Machine-learning estimates, not calculations

formula & functional & remark & W_sep [J/m^2] \\
\hline
cubic chromium nitride (100)/orthorhombic Ba3P4 (110) & ML-r2SCAN+rVV10 & - & 1.03 \\
cubic palladium (111)/gallium selenide (0001) (P63/mmc) & ML-r2SCAN+rVV10 & this method failed a lab check: work of separation & 1.04 \\
cubic zinc aluminate (110)/cubic potassium zinc fluoride (110) & ML-r2SCAN+rVV10 & - & 2.22 \\
hexagonal molybdenum ditelluride (0001)/orthorhombic Ba3P4 (010) & ML-r2SCAN+rVV10 & - & 0.45 \\
P6222 NbGe2(0001) on P63/mmc Mg(0001) & ML-r2SCAN+rVV10 & - & 1.92 \\
trigonal lanthanum oxide (0001)/tetragonal copper zinc germanium selenide (101) & ML-r2SCAN+rVV10 & - & 0.83 \\
cubic LaRh2 (111)/cubic HoTl (111) & ML-r2SCAN+rVV10 & - & 3.08 \\
orthorhombic dicalcium aluminate (010)/orthorhombic lanthanum yttrium oxide (001) & ML-r2SCAN+rVV10 & - & 1.83 \\
titanium dioxide (100) (P42/mnm)/hexagonal lithium peroxide (11-20) & ML-r2SCAN+rVV10 & - & 1.28 \\
Fm-3m LaH2(110) on I4/mmm Ba2ZrO4(001) & ML-r2SCAN+rVV10 & this method failed a lab check: work of separation & 0.66 \\
tetragonal TaRu (101)/tetragonal indium (001) & ML-r2SCAN+rVV10 & - & 2.43 \\
P63mc CdSe(10-10) on F-43m CdS(111)B & ML-r2SCAN+rVV10 & - & 0.72 \\
orthorhombic chrome carbide (001)/silicon carbide (100) (F-43m) & ML-r2SCAN+rVV10 & this method failed a lab check: work of separation & 5.37 \\
Pm-3m TmAu(100) on Fd-3m ScNi2(100) & ML-r2SCAN+rVV10 & - & 3.66 \\
Fm-3m VN(100) on Pm-3m NiAl(110) & ML-r2SCAN+rVV10 & - & 1.83 \\
tetragonal NbPd3 (112)/trigonal tin disulfide (0001) & ML-r2SCAN+rVV10 & this method failed a lab check: work of separation & 1.78 \\
iron (110)/ditantalum boride (101) (CuAl2 structure) & ML-r2SCAN+rVV10 & this method has passed no lab check, and failed one on pairs that react & 4.78 \\
orthorhombic SrNbO3 (101)/cubic Co2MnSn (100) & ML-r2SCAN+rVV10 & - & 3.51 \\
P42/mnm CrO2(101) on P63/mmc Tl(0001) & ML-r2SCAN+rVV10 & - & 1.12 \\
tetragonal NbPd3 (001)/tetragonal AgLaOS (001) & ML-r2SCAN+rVV10 & this method failed a lab check: work of separation & 2.59 \\
cubic MgAu (110)/orthorhombic Sr3As4 (010) & ML-r2SCAN+rVV10 & this method failed a lab check: work of separation & 0.89 \\
tetragonal ditantalum boride (211)/tetragonal manganese aluminum (001) & ML-r2SCAN+rVV10 & - & 4.5 \\
cubic Pd13Te3 (100)/cubic niobium monoxide (100) & ML-r2SCAN+rVV10 & - & 3.64 \\
palladium (111)/Ca-terminated calcium titanate (010) (orthorhombic perovskite structure) & ML-r2SCAN+rVV10 & this method failed a lab check: a work of adhesion's change between two substrates & 1.2 \\